Neural-network predictions for materials that may not exist (not calculations):

When potassium hexafluoroplatinate(IV) in P-3m1, trigonal is calculated with ML-DFT-HSE06, the predicted band gap is 4.8 eV. We ran ML-DFT-HSE06 on Cs3B12H12Br in R-3m, rhombohedral and found that its predicted band gap is 6.1 eV. When PbIrF6 in Pmn21 is calculated with ML-DFT-HSE06, the predicted band gap is 2.2 eV. When Zn4MgSe5 in P3m1, trigonal is calculated with ML-DFT-HSE06, the predicted band gap is 2.5 eV.